Estimates from a network trained on simulations for materials that may not exist (not calculations)

At the ML-DFT (r2SCAN) level, Mg3Zn2O5 in C2/m shows a mean lattice thermal conductivity with one isotope of each element at 300 K by the Boltzmann equation in r2SCAN of 12.2 W/(m K).

According to ML-DFT (r2SCAN), Na2Zn(CO3)2 in R-3 (at 300 K) has an isotopically pure lattice thermal conductivity of 2.40 W/(m K).

At the ML-DFT (r2SCAN) level, cubic Al8As7Sb in F-43m, No. 216 shows a mean lattice thermal conductivity with one isotope of each element at 300 K by the Boltzmann equation in r2SCAN of 62 W/(m K).

According to ML-DFT (r2SCAN), orthorhombic iron antimonate in C222_1, No. 20 has a mean lattice thermal conductivity with one isotope of each element at 300 K by the Boltzmann equation in r2SCAN of 12.8 W/(m K).

According to ML-r2SCAN+U, monoclinic Ba2CoO7Si2 in C2/c, No. 15 (absolute temperature 300 K) has an isotopically pure lattice thermal conductivity of 2.79 W/(m K).

According to ML-DFT (r2SCAN), Sr2HfO4 in P212121 (at 300 K) has an isotopically pure lattice thermal conductivity of 3.02 W/(m K).

At the ML-r2SCAN+rVV10 level, tetragonal Ga3In3Te14Tl2 in I-4, No. 82 (absolute temperature 300 K) shows an isotopically pure lattice thermal conductivity of 0.35 W/(m K).

According to ML-DFT (r2SCAN), monoclinic HfRb2Te3 in C2/m, No. 12 has a mean lattice thermal conductivity with one isotope of each element at 300 K by the Boltzmann equation in r2SCAN of 0.65 W/(m K).

At the ML-DFT (r2SCAN) level, monoclinic Bi4MnS7 in C2/m, No. 12 shows a mean lattice thermal conductivity with one isotope of each element at 300 K by the Boltzmann equation in r2SCAN of 1.11 W/(m K).

At the ML-r2SCAN+rVV10 level, triclinic Al2S3Si in P-1, No. 2 (absolute temperature 300 K) shows an isotopically pure lattice thermal conductivity of 7.8 W/(m K).

At the ML-r2SCAN+U level, triclinic BaCoO8Se2 in P-1, No. 2 (absolute temperature 300 K) shows an isotopically pure lattice thermal conductivity of 1.36 W/(m K).

At the ML-r2SCAN+rVV10 level, RbBiGeO4 in P21/m shows a mean lattice thermal conductivity with one isotope of each element at 300 K by the Boltzmann equation in r2SCAN of 1.23 W/(m K).

According to ML-DFT (r2SCAN), Mg2SnSiAs4 in I-4 (at 300 K) has an isotopically pure lattice thermal conductivity of 14.0 W/(m K).

According to ML-DFT (r2SCAN), hexagonal AsCs3Ga2Sn5 in P-6m2, No. 187 (temperature: 300) has a mean lattice thermal conductivity with one isotope of each element at 300 K by the Boltzmann equation in r2SCAN of 0.94 W/(m K).

According to ML-DFT (r2SCAN), triclinic Gd2Mo3O21SeU3 in P1, No. 1 (absolute temperature 300 K) has an isotopically pure lattice thermal conductivity of 1.30 W/(m K).

At the ML-DFT (r2SCAN) level, MgZnAs2 in P21/c shows a mean lattice thermal conductivity with one isotope of each element at 300 K by the Boltzmann equation in r2SCAN of 3.03 W/(m K).